* Sc2SnSe4 (space group C2/m): ML-r²SCAN r2SCAN high-frequency relative permittivity 10
* YInTe2 (space group C2221, #20): ML-r2SCANh electronic dielectric constant 12
* CdTe (space group P63/mmc, #194): ML-r2SCAN and r2SCAN+rVV10 electronic dielectric constant 11
* CsRbTe4Pb (space group P21/c, #14): ML-r²SCAN r2SCAN high-frequency relative permittivity 8